YNiIn2 [Fm-3m] / ML-r²SCAN / interband ε2 (3 eV): 14.8
orthorhombic Cd1 Cs1 I3 [Pnma, #62] / ML-r2SCAN + spin-orbit coupling / conduction spin splitting: 0.0 meV
tetragonal Al1 Au1 Rh1 V1 [I-4m2, #119] / ML-r²SCAN / spin polarisation at Fermi level: 19 %
orthorhombic Pt5 Sn3 [Cmcm, #63] / ML-r²SCAN / resistivity times mean free path along best axis: 16.6 ×10⁻¹⁶ Ω m²
Ta8Mn2Cr7CuNi2 [P4/mbm] / ML-r²SCAN / interband ε2 (5 eV): 13.2
rhombohedral Al4 Ge2 Ni1 Th1 [R-3m, #166], (0001) slab / ML-r²SCAN / tensile surface stress averaged over directions: 0.62 N/m
tetragonal Au1 In2 Mg6 [P42/mnm, #136] / ML-r²SCAN / resistivity times mean free path along worst axis: 17.6 ×10⁻¹⁶ Ω m²
orthorhombic Ca1 O4 S1 [Cmcm, #63], Ca-site Ho / ML-r2SCAN with HSE06 band edges (remark: further charges may be stable; 4f levels left out) / transition level below conduction band (+1/0): 2.44 eV
LiTl2US4 [P2/m] / ML-r2SCAN and r2SCAN+rVV10 / highest polar longitudinal frequency: 348 cm-1
P-3m1 MgI2(0001) on Fm-3m Rb2PbCl6(100) / ML-r2SCAN+rVV10 / shortest distance across: 3.69 Å
monoclinic Cl4 In1 Rb1 Tl2 [P2/m, #10] / ML-r2SCAN+rVV10 shifted to the HSE06 gap / Abbe number: 12.8
Hf6Al3B6Ir10Ru5 [P1] / ML-r²SCAN / colour CIELAB (L*): 75.4
tetragonal F6 K2 Te1 [P4/mnc, #128] / ML-r2SCAN+rVV10 shifted to the HSE06 gap / Abbe number: 37.7
tetragonal Ir1 Pd1 Y2 [P4/mmm, #123] / ML-r²SCAN / states at Fermi level with spin-orbit coupling: 0.479 per eV per atom
tetragonal H2 Se3 Sn2 [P-421c, #114] / ML-DD-r2SCANH / excess of the least direct gap over the band gap by DD-r2SCANH: 0.027 eV
Al2O2(SeO4) [I41/acd] / ML-r²SCAN / volume: 11.3 Å³/atom